Approximate values: calculated results with some random noise added.

For the valence-band offset (Zn0.8125Mg0.1875Te minus AlSb) of ZnMgTe (81.25% Zn)/AlSb, (110) orientation, at the in-plane lattice constant of GaSb, approximate HSE06+SOC yields -0.59 eV.
This section concerns GaAs/AlAs0.1875P0.8125 on GaAs(001), whose valence-band offset (GaAs minus AlAs0.1875P0.8125) in approximate HSE06+SOC is about 0.8 eV.
Note that the approximate dielectric-dependent hybrid+SOC valence-band offset (KTaO3 minus PbSnO3) for KTaO3/PbSnO3 on PbSnO3(001) is about -0.6 eV.
For SrHf0.5Ti0.5O3/PbSnO3, (001) orientation, at the in-plane lattice constant of SrHf0.5Ti0.5O3, we find the approximate dielectric-dependent hybrid+SOC valence-band offset (SrHf0.5Ti0.5O3 minus PbSnO3) to be -0.45 eV.
In approximate HSE06+SOC, the valence-band offset (In0.375Al0.375Ga0.25As minus GaAs0.3125Sb0.6875) associated with In0.375Al0.375Ga0.25As/GaAs0.3125Sb0.6875 on InP(110) is -0.8 eV.
Method: approximate HSE06+SOC; property: valence-band offset (In0.6875Ga0.3125As minus In0.25Ga0.75As0.875Sb0.125); structure: InGaAs (68.75% In)/In0.25Ga0.75As0.875Sb0.125, (001) orientation, at the in-plane lattice constant of InP; value: -0.12 eV.
With exchange and correlation described by approximate HSE06+SOC, the valence-band offset (GaP minus GaAs) for GaP/GaAs on AlAs0.5P0.5(001) is -0.53 eV.
For the valence-band offset (Cd0.875Mg0.125Se minus ZnSe0.1875Te0.8125) of CdMgSe (87.5% Cd)/ZnSeTe (81.25% Te), (001) orientation, at the in-plane lattice constant of ZnTe, approximate HSE06+SOC yields about -0.7 eV.
Here the valence-band offset (AlAs0.1875Sb0.8125 minus In0.8125Ga0.1875As) for AlAs0.1875Sb0.8125/In0.8125Ga0.1875As on InAs(001) is given by approximate HSE06+SOC as 0.2 eV.
This section concerns In0.25Al0.0625Ga0.6875Sb/In0.6875Al0.3125As0.5Sb0.5, (001) orientation, at the in-plane lattice constant of GaSb, whose valence-band offset (In0.25Al0.0625Ga0.6875Sb minus In0.6875Al0.3125As0.5Sb0.5) in approximate HSE06+SOC is 0.33 eV.
For GaAs0.125P0.4375Sb0.4375/GaPSb (25% Sb), (001) orientation, at the in-plane lattice constant of Al0.3125Ga0.6875As, the valence-band offset (GaAs0.125P0.4375Sb0.4375 minus GaP0.75Sb0.25) expected from approximate HSE06+SOC is about 0.0 eV.
Property: valence-band offset (In0.4375Al0.5625As minus In0.5Al0.0625Ga0.4375As); system: InAlAs (43.75% In)/In0.5Al0.0625Ga0.4375As, (001) orientation, at the in-plane lattice constant of InP; approximate HSE06+SOC value: about -0.25 eV.
With exchange and correlation described by approximate HSE06+SOC, the valence-band offset (Si0.03125Ge0.96875 minus Si) for SiGe (96.875% Ge)/Si, (001) orientation, at the in-plane lattice constant of Si is 1.04 eV.
Method: approximate HSE06+SOC; property: valence-band offset (GaSb minus GaAs0.125Sb0.875); structure: GaSb/GaAsSb (87.5% Sb), (001) orientation, at the in-plane lattice constant of InAs; value: -0.2 eV.
